ThZrPdSe5 [Cc], evaluated at temperature T = 300 K; ML-r²SCAN; isotopically pure lattice thermal conductivity: 1.11 W/(m K)
RbTl2WF6 [C2/m], evaluated at temperature T = 300 K; ML-r2SCAN+U; isotopically pure lattice thermal conductivity: 0.59 W/(m K)
Ba3CaAs9P3O22 [P-1], temperature: 300; ML-r²SCAN; mean lattice thermal conductivity with one isotope of each element at 300 K by the Boltzmann equation in r2SCAN: 0.86 W/(m K)
RbAlGeS4 [I-4], evaluated at temperature T = 300 K; ML-r²SCAN; isotopically pure lattice thermal conductivity: 1.20 W/(m K)
NbRhCuGa [F-43m], evaluated at temperature T = 300 K; ML-r²SCAN; isotopically pure lattice thermal conductivity: 4.1 W/(m K)
Ag8GeC3O12 [Cm]; ML-r²SCAN; mean lattice thermal conductivity with one isotope of each element at 300 K by the Boltzmann equation in r2SCAN: 0.65 W/(m K)
Ba2CeO4 [Pbam], evaluated at temperature T = 300 K; ML-r²SCAN; isotopically pure lattice thermal conductivity: 4.4 W/(m K)
CaGeF6 [P-1], evaluated at temperature T = 300 K; ML-r²SCAN; isotopically pure lattice thermal conductivity: 1.55 W/(m K)
CsKRuO4 [C222], at 300 K; ML-r²SCAN; isotopically pure lattice thermal conductivity: 0.66 W/(m K)
BaIn8Te7O27 [I-42m], evaluated at temperature T = 300 K; ML-r²SCAN; isotopically pure lattice thermal conductivity: 1.39 W/(m K)
SrSeO4 [I41/a], at 300 K; ML-r²SCAN; isotopically pure lattice thermal conductivity: 3.5 W/(m K)
Pu4Al6Co3O18 [Imma], at 300 K; ML-r2SCAN+U; isotopically pure lattice thermal conductivity: 6.2 W/(m K)